Predictions of a model fitted to DFT for possibly hypothetical materials (not first-principles results):

ML-r2SCAN+rVV10 predicts that a-Si<sub>38</sub>B<sub>37</sub>H<sub>25</sub> (density 2.045 g/cm³) (remark: a learned potential made the glass) has an elastic modulus (E) of 105 GPa. ML-r2SCAN+rVV10 predicts that a-(SnO<sub>2</sub>)<sub>0.793</sub>(In<sub>2</sub>O<sub>3</sub>)<sub>0.092</sub>(Ga<sub>2</sub>O<sub>3</sub>)<sub>0.057</sub>(ZnO)<sub>0.057</sub> (remark: a learned potential made the glass) has an elastic modulus (E) of 125 GPa. ML-r2SCAN+rVV10 predicts that a-(WO<sub>3</sub>)<sub>0.81</sub>(SiO<sub>2</sub>)<sub>0.19</sub> (remark: a learned potential made the glass) has an elastic modulus (E) of 39.7 GPa. ML-DFT-r2SCAN gives Cu<sub>83</sub>Fe<sub>7</sub>B<sub>10</sub> metallic glass (at.%) (remark: a learned potential made the glass; the modulus is about 15% above a fully relaxed glass's) an elastic modulus (E) of 94 GPa. ML-r2SCAN+rVV10 predicts that a-(In<sub>2</sub>O<sub>3</sub>)<sub>0.267</sub>(Ga<sub>2</sub>O<sub>3</sub>)<sub>0.26</sub>(ZnO)<sub>0.473</sub> (remark: a learned potential made the glass) has an elastic modulus (E) of 103 GPa. ML-r2SCAN+rVV10 gives amorphous Ge50Zr50 oxide (remark: a learned potential made the glass) an elastic modulus (E) of 95 GPa. ML-r2SCAN+rVV10 predicts that a-(Ga<sub>2</sub>O<sub>3</sub>)<sub>0.282</sub>(SnO<sub>2</sub>)<sub>0.551</sub>(ZnO)<sub>0.167</sub> (remark: a learned potential made the glass) has an elastic modulus (E) of 125 GPa. ML-r2SCAN+rVV10 predicts that a-(WO<sub>3</sub>)<sub>0.641</sub>(Al<sub>2</sub>O<sub>3</sub>)<sub>0.307</sub>(BaO)<sub>0.052</sub> (remark: a learned potential made the glass) has an elastic modulus (E) of 55 GPa. ML-r2SCAN+rVV10 predicts that a-(In<sub>2</sub>O<sub>3</sub>)<sub>0.471</sub>(SnO<sub>2</sub>)<sub>0.265</sub>(SiO<sub>2</sub>)<sub>0.265</sub> (remark: a learned potential made the glass) has an elastic modulus (E) of 102 GPa. ML-r2SCAN+rVV10 predicts that a-(HfO<sub>2</sub>)<sub>0.5</sub>(ZrO<sub>2</sub>)<sub>0.31</sub>(SrO)<sub>0.19</sub> (remark: a learned potential made the glass) has an elastic modulus (E) of 118 GPa. ML-r2SCAN+rVV10 predicts that a-Ti<sub>11</sub>Se<sub>52</sub>S<sub>37</sub> (at.%) (remark: a learned potential made the glass) has an elastic modulus (E) of 14.4 GPa. ML-r2SCAN+rVV10 gives a-Zr<sub>0.66</sub>Sr<sub>0.34</sub>O<sub>0.511</sub>N<sub>0.766</sub> (remark: a learned potential made the glass) an elastic modulus (E) of 96 GPa.